Estimates for ideal, clean interfaces

{"compound": "Gd2BiO2(001)/PtSn2(110) stack", "method": "ML-r²SCAN+rVV10", "work of separation [J/m²]": 1.97}
{"compound": "MoGe2(100)/Nb3Se4(11-20) stack", "method": "ML-r²SCAN+rVV10", "work of separation [J/m²]": 1.53}
{"compound": "SrZnO2(001)/CuScO2(10-10) stack", "method": "ML-r²SCAN+rVV10", "work of separation [J/m²]": 2.04}
{"compound": "Hf3Ge(110)/AgTcO4(001) stack", "method": "ML-r²SCAN+rVV10", "remark": "this method failed a lab check: work of separation", "work of separation [J/m²]": 5.98}
{"compound": "Mo3Te4(10-11)/BaSiF6(10-10) stack", "method": "ML-r²SCAN+rVV10", "remark": "this method failed a lab check: work of separation", "work of separation [J/m²]": 0.36}
{"compound": "ScSe(100)/LuIr2(111) stack", "method": "ML-r²SCAN+rVV10", "work of separation [J/m²]": 2.67}
{"compound": "HfTe2(0001)/Ti3Se4(10-10) stack", "method": "ML-r²SCAN+rVV10", "work of separation [J/m²]": 0.8}
{"compound": "ZrB2(11-20)/NbB(111) stack", "method": "ML-r²SCAN+rVV10", "work of separation [J/m²]": 4.81}
{"compound": "LaNi2(100)/HoTl(110) stack", "method": "ML-r²SCAN+rVV10", "work of separation [J/m²]": 2.35}
{"compound": "IrO2(110)/NbSe2(0001) stack", "method": "ML-r²SCAN+rVV10", "work of separation [J/m²]": 0.51}
{"compound": "P6/mmm NbB2(11-20) on Pm-3m YZn(110)", "method": "ML-r²SCAN+rVV10", "work of separation [J/m²]": 3.33}
{"compound": "PtAl(110)/WC(11-20) stack", "method": "ML-r²SCAN+rVV10", "work of separation [J/m²]": 4.01}
{"compound": "rhombohedral Ga2O3(01-12)/Ca2Ge(001) stack", "method": "ML-r²SCAN+rVV10", "work of separation [J/m²]": 1.8}
{"compound": "TiO2-terminated BaTiO3(001) covered by Rh(001)", "method": "ML-r²SCAN+rVV10", "remark": "this method failed a lab check: a work of adhesion's change between two substrates", "work of separation [J/m²]": 1.87}
{"compound": "TiB(101)/Nb3Te(100) stack", "method": "ML-r²SCAN+rVV10", "work of separation [J/m²]": 3.97}
{"compound": "LaOCl(001) covered by Au(001)", "method": "ML-r²SCAN+rVV10", "remark": "this method failed a lab check: a work of adhesion's change between two substrates", "work of separation [J/m²]": 0.47}
{"compound": "Zr3Ge(100)/Nb2GaC(0001) stack", "method": "ML-r²SCAN+rVV10", "work of separation [J/m²]": 3.81}
{"compound": "Ir2P(111)/TaRu(110) stack", "method": "ML-r²SCAN+rVV10", "work of separation [J/m²]": 4.77}
{"compound": "P4/nmm PaAs2(001) on Fm-3m Ag(100)", "method": "ML-r²SCAN+rVV10", "work of separation [J/m²]": 1.68}
{"compound": "TiO2(112) [I41/amd]/CdP2(110) stack", "method": "ML-r²SCAN+rVV10", "work of separation [J/m²]": 0.45}
{"compound": "BaZrN2(001)/MgSiAs2(001) stack", "method": "ML-r²SCAN+rVV10", "work of separation [J/m²]": 1.45}
{"compound": "HfSiO4(101) covered by K(110)", "method": "ML-r²SCAN+rVV10", "remark": "this method failed a lab check: a work of adhesion's change between two substrates", "work of separation [J/m²]": 0.92}
{"compound": "Cmcm Pd3S(110) on P63/mmc BN(0001)", "method": "ML-r²SCAN+rVV10", "remark": "this method failed a lab check: work of separation", "work of separation [J/m²]": 0.49}
{"compound": "PrCd(100)/TaSb2(10-1) stack", "method": "ML-r²SCAN+rVV10", "work of separation [J/m²]": 2.25}
{"compound": "TiSi(210) covered by Be(0001)", "method": "ML-r²SCAN+rVV10", "remark": "this method has passed no lab check, and failed one on pairs that react", "work of separation [J/m²]": 2.66}
{"compound": "LaOS(201)/LiOH(001) stack", "method": "ML-r²SCAN+rVV10", "work of separation [J/m²]": 0.42}
{"compound": "Pm-3n V3Sn(100) on Pa-3 MgTe2(100)", "method": "ML-r²SCAN+rVV10", "remark": "this method failed a lab check: work of separation", "work of separation [J/m²]": 2.19}
{"compound": "hexagonal NbN(10-12)/cubic SrZrO3(100) stack", "method": "ML-r²SCAN+rVV10", "remark": "this method failed a lab check: work of separation", "work of separation [J/m²]": 3.11}
{"compound": "Ca4As2O(001)/Ca4Bi2O(001) stack", "method": "ML-r²SCAN+rVV10", "work of separation [J/m²]": 1.22}
{"compound": "VH2(111)/Pd4S(001) stack", "method": "ML-r²SCAN+rVV10", "work of separation [J/m²]": 2.95}
{"compound": "Nb3Te4(10-10)/LuNbO4(010) stack", "method": "ML-r²SCAN+rVV10", "remark": "this method failed a lab check: work of separation", "work of separation [J/m²]": 0.84}
{"compound": "CaWO4(112)/cubic ZnS(111)A stack", "method": "ML-r²SCAN+rVV10", "work of separation [J/m²]": 0.7}